Approximate values: calculated results with some random noise added.

Going by approximate r2SCAN with HSE06 band edges, the hole barrier height for ZrSi on Ga2AsP(001) (remark: this method failed a lab check: a barrier's change between two contacts on one III–V crystal; this method failed a lab check: a barrier's change between two nitrides or other such compounds on Si or Ge) should be about 0.2 eV.
The approximate HSE06 result for the barrier to migration along the (0 0 1) plane of F interstitial migration in bulk 2H-molybdenum disulphide (P6₃/mmc, #194, q = -1) (remark: r2SCAN's barrier changed by -0.11 eV from the smaller supercell to the larger, so it may not be converged in the cell's size) is about 1.2 eV.
Evaluating the valence band step from SnS₂ to SnSe for a bilayer with tin disulfide on top of tin selenide (remark: unreliable, as it has next to no gap; this method failed a lab check: barrier for holes) with approximate r2SCAN+rVV10 with HSE06 band edges gives 2.40 eV.
For a system consisting of the As-O pair (As_Si–Oᵢ) in alpha-quartz silicon dioxide (P3₂21, #154), the approximate HSE06 pairing energy for neutral defects (positive if bound) is about 2.2 eV.
This section concerns diffusion of the Cr_Cu-V_Cu complex in fcc copper (Fm3̄m, #225), whose solute-vacancy binding energy (positive = attractive) in approximate r2SCAN is 0.05 eV.
Using approximate HSE06+SOC, we find that the valence band step from AlP to Al₀.₁₂₅Ga₀.₈₇₅P for Al0.125Ga0.875P/AlP on AlP0.9375Sb0.0625(001) is 0.6 eV.
The approximate HSE06+SOC prediction for the valence band step from Al₀.₇₅Ga₀.₂₅Sb to In₀.₁₂₅Al₀.₈₁₂₅Ga₀.₀₆₂₅Sb of In0.125Al0.8125Ga0.0625Sb/Al0.75Ga0.25Sb on GaSb(110) is about -0.03 eV.
Approximate HSE06 puts the metastable trap depth E_c − E_t (1+/0) for the Mg-Li pair (Mg_Hf–Liᵢ) in m-hafnia (remark: the host may rearrange around Mg_Hf–Li_i(+1)) at about 4.28 eV.
Checked the approximate HSE06 trap level E_t − E_v (1+/0) for S on N's site next to a vacancy of N in wurtzite GaN (P63mc) and got 2.4 eV.
The value we adopt for the approximate r2SCAN+rVV10 with HSE06 band edges electron barrier height of silver aluminum telluride (110) [I4̄2d] contacted by molybdenum(110) [Im3̄m] (remark: this method failed a lab check: a barrier's change between two metals on one substrate) is about 1.04 eV.
For the Al-vacancy pair (Al_Mg–V_Mg) in magnesia (Fm3̄m, #225), the pairing energy for Al_Mg¹⁺ + V_Mg⁰ ⇌ (Al_Mg–V_Mg)¹⁺ (positive if bound) at the approximate PBE0 level of theory is about 0.35 eV.
According to approximate HSE06, the segregation energy from bulk Si for the GaP/Si(001) heterojunction with In replacing an interfacial Si atom (impurity sheet density 1.69×10¹⁴ cm⁻²) equals -0.9 eV.
When the Si₀.₅Ge₀.₅/Si(001) interface containing Cl interstitials (impurity sheet density 1.69×10¹⁴ cm⁻²) (remark: the alloy is an ordered stand-in) is treated with approximate HSE06, the partitioning energy (bulk Si₀.₅Ge₀.₅ minus bulk Si) is about -0.08 eV.
With the approximate r2SCAN with HSE06 band edges functional, the electron barrier height for the PtZn–4H-SiC(0001) interface (remark: this method failed its lab check) works out to about 1.68 eV.
For C on O's site next to Hf on Al's site in alpha-Al2O3 (R-3c) (remark: C_O–Hf_Al(+5) may not be converged; C_O–Hf_Al(+4) may not be converged; the host may rearrange around C_O–Hf_Al(+4); the host may rearrange around C_O–Hf_Al(+5)), the approximate PBE0 trap level E_t − E_v (5+/4+) is 1.32 eV.
Property: pairing energy for neutral defects (positive if bound); system: Sb on Sn's site next to Zn on Sn's site in rutile SnO2 (P42/mnm); approximate HSE06 value: 2.4 eV.
Within the approximate HSE06 approximation, the pairing energy for neutral defects (positive if bound) for the Be-Mg pair (Be_B–Mg_B) in zinc-blende boron nitride takes the value about 0.6 eV.
For the pairing energy for neutral defects (positive if bound) for Sn on Hf's site next to Sr on Hf's site in monoclinic HfO2 (P21/c) (remark: the host may rearrange around Sn_Hf–Sr_Hf(0); the host may rearrange around Sr_Hf(0)), the approximate HSE06 value is 0.15 eV.
